Machine-learning estimates, not calculations

According to ML-estimated r2SCAN+rVV10, BP(110) (F4̄3m) covered by AlAs(110) (F4̄3m) has a separation work of 1.5 J/m².
According to ML-estimated r2SCAN+rVV10, Au(111)/HfSi(210) (FeB structure) (remark: this method has passed no lab check, and failed one on pairs that react) has an ideal work of separation (W_sep) of 2.6 J/m².
At the ML-estimated r2SCAN+rVV10 level, Cu₂MgSiS₄(010) (Pmn2₁) covered by KHgF₃(110) (Pm3̄m) shows a separation work of 0.7 J/m².
According to ML-estimated r2SCAN+rVV10, P4/mmm FeNi(100) on F-43m ZnS(110) (remark: this method failed a lab check: work of separation) has a separation work of 1.5 J/m².
At the ML-estimated r2SCAN+rVV10 level, P6422 TaSi2(0001) on Pm-3m MgAg(111) shows a separation work of 2.5 J/m².
According to ML-estimated r2SCAN+rVV10, ZnWO₄(110) (P2/c) covered by SrGa₄(101) (I4/mmm) (remark: this method failed a lab check: work of separation) has a separation work of 1.9 J/m².
According to ML-estimated r2SCAN+rVV10, V(110) on Mg-ended KMgF3(001) (cubic perovskite structure) (remark: this method failed a lab check: a work of adhesion's change between two substrates) has an ideal work of separation (W_sep) of 0.6 J/m².
At the ML-estimated r2SCAN+rVV10 level, TiGa₃(101) (I4/mmm) covered by TiTe₂(0001) (P3̄m1) shows a separation work of 0.9 J/m².
According to ML-estimated r2SCAN+rVV10, Bi₄Ge₃O₁₂(110) (I4̄3d) covered by GdAlO₃(001) (Pnma) has a separation work of 1.9 J/m².
According to ML-estimated r2SCAN+rVV10, ZnS(111)A (F4̄3m) covered by Co₂FeAl(111) (Fm3̄m) (remark: this method failed a lab check: work of separation) has a separation work of 2.3 J/m².
According to ML-estimated r2SCAN+rVV10, AlF₃(112̄0) (R3̄c) covered by CuAu(001) (P4/mmm) (remark: this method failed a lab check: work of separation) has a separation work of 0.5 J/m².
According to ML-estimated r2SCAN+rVV10, P-31c Ti3O(0001) on Pm-3m LaPd3(111) has a separation work of 3.8 J/m².
According to ML-estimated r2SCAN+rVV10, YCuS₂(100) (Pnma) covered by Mo₂C(111) (Pbcn) (remark: this method failed a lab check: work of separation) has a separation work of 1.9 J/m².
According to ML-estimated r2SCAN+rVV10, Ag₂BaSnS₄(100) (I222) covered by YSi₂(112̄0) (P6/mmm) (remark: this method failed a lab check: work of separation) has a separation work of 1 J/m².
At the ML-estimated r2SCAN+rVV10 level, ZnP₂(001) (P4₃2₁2) covered by AuSn(101̄1) (P6₃/mmc) (remark: this method failed a lab check: work of separation) shows a separation work of 0.9 J/m².
At the ML-estimated r2SCAN+rVV10 level, CuI(110) (F4̄3m) covered by BaSnF₆(112̄0) (R3̄) shows a separation work of 0.2 J/m².
At the ML-estimated r2SCAN+rVV10 level, TlBiS₂(0001) (R3̄m) covered by La₂O₂S(0001) (P3̄m1) shows a separation work of 0.3 J/m².
According to ML-estimated r2SCAN+rVV10, Hf(0001) (P6₃/mmc) covered by YNi₂(100) (Fd3̄m) has a separation work of 3.7 J/m².
According to ML-estimated r2SCAN+rVV10, Pm-3m ScPd3(110) on R-3c Zr3O(0001) has a separation work of 4.5 J/m².
According to ML-estimated r2SCAN+rVV10, Ga₂AsP(112) (P4̄m2) [zincblende (110)] covered by HfMo₂(110) (Fd3̄m) (remark: this method failed a lab check: work of separation) has a separation work of 3.4 J/m².
At the ML-estimated r2SCAN+rVV10 level, TlI(010) (Cmcm) covered by CaMg₂Bi₂(0001) (P3̄m1) shows a separation work of 0.4 J/m².
At the ML-estimated r2SCAN+rVV10 level, BaSiF₆(112̄0) (R3̄m) covered by As₂Se₃(010) (P2₁/c) shows a separation work of 0.2 J/m².
At the ML-estimated r2SCAN+rVV10 level, Pm-3m HoTl(110) on Fd-3m La2Hf2O7(110) (remark: this method failed a lab check: work of separation) shows a separation work of 1.2 J/m².
At the ML-estimated r2SCAN+rVV10 level, Zn(0001) (P6₃/mmc) covered by ZrTe(101̄0) (P6̄m2) shows a separation work of 0.6 J/m².